HfSe2 monolayer supported on NbSe2 | ML-r²SCAN+rVV10 with HSE06 band edges (remark: this method failed a lab check) | electron barrier: 0.9 eV